{"compound": "Zr3Mo2Si3", "space_group": "P6_3/mcm", "system": "(10-11) surface plane", "method": "ML-r2SCAN meta-GGA", "WF [eV]": 3.54}
{"compound": "bilayer PtS", "method": "ML-r2SCAN+rVV10", "remark": "this method failed a lab check", "W_sep [J/m²]": 0.544}
{"compound": "calcium tungsten oxide (CaWO4)", "space_group": "P2/c", "method": "ML-r2SCAN meta-GGA", "total (electronic + ionic) dielectric constant": 13.4}
{"compound": "Fr3FeH3I3", "space_group": "P-1", "method": "ML-HSE06 hybrid DFT", "predicted VBM–CBM gap [eV]": 3.46}